Surrogate-model predictions

Crystal; Symmetry; System; Functional; Result
monoclinic HfO2; P21/c; Cu interstitial next to interstitial F; surrogate HSE06; pair binding energy (Cu_i(+1) + F_i(-1) → Cu_i–F_i(0)) 0.64 eV
β-Ga2O3; -; one Cr atom in an interstitial position in the first coordination shell of the Hf-on-Ga substitution; ML-estimated HSE06; binding energy in the neutral charge state 0.13 eV